Estimates only: a machine-learned model predicted what each named method would give, and no value below is a calculation or measurement. Some random noise has been added.

The ML-predicted HSE06 data give the pair binding energy for the Cl-on-N substitution with Co at an interstitial site as its nearest neighbour in GaN (P63mc) (remark: all defects neutral) as 0.84 eV.
We report the ML-predicted HSE06 complex binding energy (sum of the two neutral formation energies minus that of the neutral pair) for the nearest-neighbour pair of an interstitial Na atom and substitutional As on the Ga site in crystalline InGaZnO4, with Ga and Zn ordered in rows as about 0.6 eV.
The trapping energy (energy released when the neutral cluster binds one more neutral interstitial) for an extra Co atom between lattice sites attached to a vacancy decorated with two Sn on adjacent substitutional sites in Ge, according to ML-predicted HSE06, is 2.1 eV.
The defect binding energy (pair and separate parts all uncharged, positive means bound) obtained with ML-predicted HSE06 for one P atom in place of a host Ge atom directly beside an extra Pt atom between lattice sites in SiGe is 0.9 eV.
[ML-predicted HSE06] The neutral-state binding energy for Au at an interstitial site directly beside the S_i defect in α-quartz SiO2 is 1.87 eV.
We consider the NbAu2/Si(111) heterointerface hosting Ga on the Si sublattice (remark: an idealized interface), for which the ML-predicted r2SCAN best-site segregation energy (interface minus semiconductor interior) is about -0.8 eV.
ML-predicted r2SCAN interfacial segregation energy for the Ba/SiGe(110) heterointerface hosting interstitial Zr (remark: an idealized interface): about -2.1 eV.
Evaluating the neutral-pair binding energy for interstitial Nb immediately neighbouring the Cu interstitial in GaN (P63mc) with ML-predicted HSE06 gives about 1.6 eV.
In the case of a single Mo interstitial with C substituting for N as its nearest neighbour in AlN, the pair stabilization energy (energy saved by combining two neutral defects into a neutral complex) from ML-predicted HSE06 is 5.3 eV.
With ML-predicted r2SCAN, the bulk-to-interface segregation energy for the Pd_i defect located at the Ge(001)/MoSi2 boundary (remark: an idealized interface) is -1.5 eV.
The ML-predicted HSE06 prediction for the neutral-pair binding energy (positive when the pair is more stable than its separate neutral parts) of the first-neighbour pair formed by the Nb-on-Ge substitution and a single Li atom replacing Ge in Ge is 2.37 eV.
Next is Cu(111) deposited over S at 0.55 monolayer coverage on Ni2Si(210) (Co2Si structure) (remark: not checked against measurements), where ML-predicted r2SCAN puts the interfacial work of separation (both surfaces relaxed, impurity retained by the one that binds it more strongly) at about 1.3 J/m2.
The ML-predicted r2SCAN segregation energy (minimum dopant energy over interface sites minus its energy within the semiconductor) for C substituting for Ge at the Ge(111) face beneath a layer of Ir2Si (remark: an idealized interface) is -0.3 eV.
The entry for the amorphous Si0.9Ge0.1O2/Si(001) heterointerface hosting Cr at an interstitial site (remark: an idealized interface; a learned potential made the glass) records the ML-predicted r2SCAN interfacial dopant segregation energy as -0.2 eV.
Using ML-predicted r2SCAN+rVV10, we find that the work of separation (relaxed, with the impurity staying on whichever surface gives the lower energy) for α-cristobalite-type SiO2(101) coated with Cr(110), with 7.3 atoms/nm² of F at the boundary (remark: this method failed a lab check: a work of adhesion's change between two substrates) is 0.4 J/m2.
Applied to Sc(0001) in contact with TaN-ended TaN(0001) (ε-TaN structure) across an interface containing F at 4.3 atoms per nm² (remark: this method has passed no lab check, and failed one on pairs that react), ML-predicted r2SCAN+rVV10 gives the interfacial work of separation (both surfaces relaxed, impurity retained by the one that binds it more strongly) as 4.7 J/m2.
System: interstitial Ni placed at the Mo3Ge-on-Ge(110) interface (remark: an idealized interface); functional: ML-predicted r2SCAN; bulk-to-interface transfer energy (dopant energy at the best interface site minus that in the semiconductor): -1.6 eV.
